Estimates for ideal, clean interfaces

Pmn21 Cu2ZnSiS4(010) on Pbam PbZrO3(011) by estimated r2SCAN+rVV10 => work of interfacial separation 0.6 J m⁻²
Hf2S(0001) deposited on TaAs2(10-1) by estimated r2SCAN+rVV10 => work of interfacial separation 3.4 J m⁻²
TaTe4(100) deposited on NiS(10-11) by estimated r2SCAN+rVV10 => work of interfacial separation 0.5 J m⁻²
CoGa(110) deposited on TiAlN2(001) [rock salt (100)] by estimated r2SCAN+rVV10 => work of interfacial separation 2.6 J m⁻²
Ibam Ti6Ge5(110) on Pnma Fe3C(010) by estimated r2SCAN+rVV10 => work of interfacial separation 4.1 J m⁻²
PdCoO2(01-15) deposited on MgCu2(100) by estimated r2SCAN+rVV10 => work of interfacial separation 3.1 J m⁻²
PtGe2(110) deposited on WC(10-10) by estimated r2SCAN+rVV10 => work of interfacial separation 2.4 J m⁻²
Ir(001) on TiO2(001) (brookite structure) by estimated r2SCAN+rVV10 (remark: this method failed a lab check: a work of adhesion's change between two substrates) => work of separation (WoS) 1.4 J m⁻²
P4/mmm CoPt(100) on Pm-3m TiRe(111) by estimated r2SCAN+rVV10 => work of interfacial separation 5.6 J m⁻²
Co2MnSi(111) deposited on WN(10-10) by estimated r2SCAN+rVV10 => work of interfacial separation 3.2 J m⁻²
Ce(111)/TiO2-terminated BaTiO3(001) by estimated r2SCAN+rVV10 (remark: this method failed a lab check: a work of adhesion's change between two substrates) => work of separation (WoS) 2.9 J m⁻²
R-3m CuInO2(11-20) on Pm-3m KMgF3(110) by estimated r2SCAN+rVV10 => work of interfacial separation 0.6 J m⁻²